Output of a DFT surrogate for possibly hypothetical materials:

| Crystal | Symmetry | Functional | Result |
|---|---|---|---|
| iodine in iridium at 400 K | - | ML-r2SCAN | segregation free energy at grain boundaries (ΔF_seg) -1.85 eV |
| In₂Mg₄Ni₈O₄₂Tl₉Y | C2 | ML-r2SCAN+U | elastic shear modulus 63 GPa |
| SnSr₅Zn₄ | P4/mmm | ML-r2SCAN | plasma energy ħω_p 4.44 eV |
| P21/m PbTi3O7(001) on R-3m CuAlO2(01-12) | - | ML-r2SCAN+rVV10 with HSE06 band edges | valence-band offset (PbTi₃O₇ minus CuAlO₂) -1.17 eV |